Every entry in this file is a machine-learned estimate of what the listed functional would return, not a calculated or measured result. Some random noise has been added.

Note on the Pt_i defect at the interface between Y2C (relaxed from COD 1531888) and Si (001) (remark: an idealized interface): segregation energy with ML-predicted r²SCAN is -3.19 eV.
The predicted interfacial work of separation for Au (001) in contact with β-gallia-type Ga2O3 (010) across an interface containing C impurities at 1.1e15 cm⁻² (remark: this method failed a lab check: a work of adhesion's change between two substrates), using ML-predicted r2SCAN+rVV10, is 0.7 J m-2.
Within ML-predicted HSE06, the E_b (neutral defects, positive = bound) for Sr on Sc's site next to interstitial Co in cubic Sc2O3 (Ia-3) comes to 4.7 eV.
Checked the ML-predicted HSE06 vacancy-dopant cluster binding energy (amount by which the neutral cluster lies below all its isolated neutral parts) for a cluster of two Te and one N substituted next to a vacancy in diamond cubic Si (Fd-3m) and got about 8.2 eV.
Checked the ML-predicted HSE06 trap binding energy (last interstitial only, all species neutral, positive if trapped) for the As4V complex in diamond cubic Si (Fd-3m) after capturing an extra Nb atom between lattice sites and got about 1.4 eV.
Checked the ML-predicted r²SCAN interfacial work of separation for Sn (100) deposited over 10.5 atoms of N per square nanometre on Hf-ended SrHfO3 (101) (remark: not checked against measurements) and got 0.0 J m-2.
In this work, the total cluster binding energy for a vacancy with one Al and two P on neighbouring lattice sites in diamond-cubic Ge (Fd-3m) (remark: all defects neutral) at the ML-predicted HSE06 level is 3.4 eV.
As for an oxygen–hafnium defect pair (O<sub>i</sub>–Hf<sub>i</sub>) in zinc-blende GaAs (F-43m), the pair binding energy (> 0 is attractive) for neutral defects with ML-predicted HSE06 comes out at 1.7 eV.
Within ML-predicted r²SCAN, the relaxed separation energy per unit area for Rh (111) deposited over F at a coverage of 1/4 ML on WO3 (010) (remark: not checked against measurements) comes to 1.0 J m-2.
The work of separation after relaxation that ML-predicted r²SCAN assigns to Ti-ended TiB2 (0001) coated with Zr (0001), with N at an areal density of 12.6 nm^-2 at the boundary (remark: not checked against measurements) is about 4.2 J m-2.
Next is TiN (001) bonded to VB (101) with O at 0.12 monolayer coverage in between (remark: this method has passed no lab check, and failed one on pairs that react), where ML-predicted r2SCAN+rVV10 puts the relaxed work of adhesion at 2.6 J m-2.
The ML-predicted HSE06 result for the binding energy (positive if they attract) (between neutral defects) of a vacancy of O next to vanadium on Al's site in theta-Al2O3 (C2/m) is about 1.3 eV.
[ML-predicted r²SCAN] The segregation energy (best interface site versus semiconductor bulk, negative values favour pile-up) for the Na_i defect in the interfacial region of Mo3Si/Si (110) (remark: an idealized interface) is -1.5 eV.
For a film of W (110) on Y2SiO5 (-111) with a sheet density of 9.2e14 B atoms per cm² at the interface (remark: this method failed a lab check: a work of adhesion's change between two substrates), the film-substrate work of separation (including relaxation, with the impurity remaining on the surface where it is more stable) expected from ML-predicted r2SCAN+rVV10 is 1.90 J m-2.
The ML-predicted HSE06 functional places the binding energy (positive if they attract) (between neutral defects) for the complex formed by a Se-on-O substitution and the S interstitial (Se_O–S_i) in wurtzite OZn (P63mc, #186) at -0.2 eV.
